Estimates from a network trained on simulations for possibly hypothetical materials (not first-principles results)

Formula; Space group; Case; Theory; Remark; Result
GaN/a-Mg0.6Hf0.4O1.4 interface; -; -; ML-r²SCAN with hybrid band edges; "a learned potential made the glass; this method failed a lab check"; electron barrier height 1.58 eV
RaSrZn2O2Se2; P3m1, #156; zinc-site vacancy, growth conditions giving the lowest defect formation energy; ML-r²SCAN with HSE06 band edges; further charges may be stable; formation energy ΔEf with the Fermi level at the center of the bandgap 1.99 eV
CsCuZrSeS2; Cmcm; -; ML-HSE; -; predicted band gap Eg 1.11 eV
La2Pd3Zn2; C2/m, #12; -; ML-r²SCAN; -; Drude plasma energy ħΩ_p 3.65 eV
Gd2ZrO5; Pnma, #62; -; ML-r²SCAN+U; -; hole effective mass 2.93 m0
In2WN2; P-6, #174; (10-10) slab; ML-LDA; -; E_surf 0.68 J/m^2
Zr6Pd7; Fm-3m; -; ML-r²SCAN; -; heat of formation -0.62 eV atom⁻¹
Ba2HgZnSe4; I-42m, #121; temp. 300 K; ML-r²SCAN+rVV10; -; κL (isotopically pure) 0.78 W/(m·K)
AgSbCl6; C2/m, #12; -; ML-r²SCAN+rVV10; -; hole effective mass 1.86 m0
crystalline OsRu/a-HfO2, with 7 O/nm² at the interface; -; -; ML-r²SCAN; a learned potential made the glass; work of separation W_sep without relaxation 1.58 J/m^2
RbAcAlNbO6; F-43m, #216; -; ML-r²SCAN; -; ε∞ (r2SCAN) 4.63
CrMnFe2; F-43m; -; ML-r²SCAN; -; bulk resistivity at room temperature 22.1 μΩ-cm